* Bi₄Ge₃O₁₂(110) grown on ZnGeP₂(110): ML-r²SCAN+rVV10 with HSE06 band edges Ev(film) - Ev(substrate) -2.10 eV
* I4/mmm Ba2HfS4(001) on I-42d AgInSe2(101): ML-r²SCAN+rVV10 with HSE06 band edges Ev(film) - Ev(substrate) -0.57 eV
* P42/mnm RuIn3(001) on F-43m CdS(100): ML-r²SCAN+rVV10 with HSE06 band edges Ev(film) - Ev(substrate) 1.71 eV
* SrMg₂N₂(101̄1) grown on Mg₂NF(001): ML-r²SCAN+rVV10 with HSE06 band edges Ev(film) - Ev(substrate) 0.76 eV
* Cmc21 SrBi2Ta2O9(100) on Pa-3 RuS2(100): ML-r²SCAN+rVV10 with HSE06 band edges Ev(film) - Ev(substrate) -1.55 eV
* SiC(110) (F4̄3m) grown on SnSe(100) (Pnma), coincidence cell 2: ML-r²SCAN+rVV10 with HSE06 band edges Ev(film) - Ev(substrate) -0.94 eV
* Fm-3m CaO(100) on I4/mcm TlInSe2(100): ML-r²SCAN+rVV10 with HSE06 band edges Ev(film) - Ev(substrate) 0.00 eV
* RbLuO₂(0001) grown on YCuO₂(112̄0): ML-r²SCAN+rVV10 with HSE06 band edges Ev(film) - Ev(substrate) 2.22 eV
* LaCrO₃(110) grown on rhombohedral BaTiO₃(112̄0), coincidence cell 2: ML-r²SCAN+rVV10 with HSE06 band edges Ev(film) - Ev(substrate) 1.02 eV
* trigonal Si₃N₄(101̄0) grown on SiS₂(010): ML-r²SCAN+rVV10 with HSE06 band edges Ev(film) - Ev(substrate) 0.84 eV
* CaGa₄O₇(110) grown on LaVO₄(001): ML-r²SCAN+rVV10 with HSE06 band edges Ev(film) - Ev(substrate) 0.52 eV
* In₆WO₁₂(123̄1̄) grown on BaZrO₃(100): ML-r²SCAN+rVV10 with HSE06 band edges Ev(film) - Ev(substrate) -0.63 eV
* MgPdF₆(011̄2) grown on tetragonal BaTiO₃(110): ML-r²SCAN+rVV10 with HSE06 band edges Ev(film) - Ev(substrate) -2.68 eV
* Pm-3m SrTiO3(110) on I41/a SrAu2O4(100): ML-r²SCAN+rVV10 with HSE06 band edges Ev(film) - Ev(substrate) -0.37 eV
* MgO(100) grown on GaSb(110), coincidence cell 2: ML-r²SCAN+rVV10 with HSE06 band edges Ev(film) - Ev(substrate) -1.82 eV
* CaZn₂As₂(0001) grown on tetragonal PbTiO₃(210), coincidence cell 3: ML-r²SCAN+rVV10 with HSE06 band edges Ev(film) - Ev(substrate) 2.01 eV
* NaMgF₃(010) grown on tetragonal BaTiO₃(100): ML-r²SCAN+rVV10 with HSE06 band edges Ev(film) - Ev(substrate) -2.98 eV
* P63mc MgTe(11-20) on Fd-3m Ge(100): ML-r²SCAN+rVV10 with HSE06 band edges Ev(film) - Ev(substrate) -1.60 eV
* AgGaSe₂(101) grown on Ba₃SiO₅(112): ML-r²SCAN+rVV10 with HSE06 band edges Ev(film) - Ev(substrate) -0.28 eV
* R-3m AgScO2(0001) on Cmcm Sr3Sn2O7(100): ML-r²SCAN+rVV10 with HSE06 band edges Ev(film) - Ev(substrate) 1.30 eV
* CaCN₂(011̄2) grown on ZrCl₂(0001): ML-r²SCAN+rVV10 with HSE06 band edges Ev(film) - Ev(substrate) -0.91 eV
* SrTiO₃(100) grown on SnO₂(100): ML-r²SCAN+rVV10 with HSE06 band edges Ev(film) - Ev(substrate) 0.90 eV
* I4/mmm Ba2PbO4(110) on P-421m BaSe3(100): ML-r²SCAN+rVV10 with HSE06 band edges Ev(film) - Ev(substrate) -1.31 eV
* AlNbO₄(001) grown on ZnSiN₂(100): ML-r²SCAN+rVV10 with HSE06 band edges Ev(film) - Ev(substrate) -1.75 eV
* AgTaF₆(001) grown on GaAs(110): ML-r²SCAN+rVV10 with HSE06 band edges Ev(film) - Ev(substrate) -2.87 eV
* P-3m1 Ge2Sb2Te5(0001) on Pm-3m SrTiO3(100): ML-r²SCAN+rVV10 with HSE06 band edges Ev(film) - Ev(substrate) 1.99 eV
* BaMg₂Bi₂(101̄1) grown on Si(100), coincidence cell 3: ML-r²SCAN+rVV10 with HSE06 band edges Ev(film) - Ev(substrate) 0.38 eV
* Pnma SrZrO3(101) on R-3c Al2O3(0001), fit 2: ML-r²SCAN+rVV10 with HSE06 band edges Ev(film) - Ev(substrate) 0.61 eV
* Gd₃GaO₆(110) grown on CuPN₂(100), coincidence cell 3: ML-r²SCAN+rVV10 with HSE06 band edges (remark: 4f levels left out) Ev(film) - Ev(substrate) -1.75 eV
* NaBr(100) grown on BiInO₃(010): ML-r²SCAN+rVV10 with HSE06 band edges Ev(film) - Ev(substrate) -0.50 eV
* InGaAs₂(112) [zincblende (110)] grown on SnO₂(100): ML-r²SCAN+rVV10 with HSE06 band edges Ev(film) - Ev(substrate) 3.18 eV
* KPrS₂(101̄4) grown on Ba₂SnO₄(001): ML-r²SCAN+rVV10 with HSE06 band edges (remark: 4f levels left out) Ev(film) - Ev(substrate) 1.25 eV